According to ML-r²SCAN+rVV10, MgVAsF12 (P21/c) has a valence-band hole effective mass of 25.9 mₑ. At the ML-r²SCAN level, a (130)-oriented tetragonal Y5ScSi4 surface (P4/m, no. 83) shows an E_vac − E_F of 3.34 eV. According to ML-r²SCAN+rVV10, monoclinic ZnMg2P2 (P2_1/m, no. 11) (remark: without LO-TO splitting) has an ω_max(Γ) of 367 cm⁻¹. According to ML-r²SCAN+rVV10, monolayer h-BN contacted by Sn (101) has an ideal work of separation (unrelaxed) of 0.27 J/m².